Machine-learning estimates, not calculations

crystal, symmetry, case, theory, migration barrier [eV]
CoSi2 (cobalt disilicide), No. 225, "vacancy-mediated In diffusion on the Si sublattice, fluorite-type", ML-r²SCAN, 2.15
ZnO, P63mc, "B migration by the interstitial mechanism, wurtzite, charge -1", surrogate HSE, 1.44
ZnSe (zinc(II) selenide), No. 216, "migration of the As interstitial, zinc-blende, q=+1", ML-predicted HSE, 0.66
YF3 (yttrium trifluoride), No. 62, "migration of the Ga interstitial, orthorhombic, q=+3", ML-predicted r²SCAN, 1.56
SiC, P63mc, "Bi migration by the interstitial mechanism, 4H, charge +3", surrogate HSE, 3.19
Si, Fd-3m, "Na migration by the vacancy mechanism, diamond-cubic, on Si's site, paired with a vacancy of Si, charge +1", estimated r²SCAN, 1.89
CdTe (cadmium(II) telluride), No. 216, "migration of the Au interstitial, zinc-blende, q=-1", ML-estimated r²SCAN, 0.8
In2O3 (indium sesquioxide), No. 206, "migration of the Cr interstitial, bixbyite, q=+2", estimated r²SCAN, 1.1
TiO2, P42/mnm, "Al migration by the interstitial mechanism, rutile, charge +1", ML-predicted r²SCAN, 1.23
ZrSiO4 (zirconium orthosilicate), No. 141, "migration of the Hf interstitial, zircon-type, q=+2", ML-HSE, 0.56
SrTiO3 (strontium titanium oxide), No. 140, "vacancy-mediated P diffusion on the O sublattice, tetragonal, q=+1", ML-r²SCAN, 1.34
GaSb (gallium(III) antimonide), No. 216, "migration of the O interstitial, zinc-blende, q=-2", ML-r²SCAN, 1.56